Surrogate-model predictions

compound, system, functional, binding energy (positive if they attract) (Sb_C(+1) + F_i(-1) → Sb_C–F_i(0)) [eV]
4H-carborundum, Sb-F pair (Sb_C–F_i), estimated HSE06, 0.88